Task: estimate the ML-r2SCAN result for RhZn3Cu2 (P4/mmm, No. 123).
Answer: elastic constant (C11) 199 GPa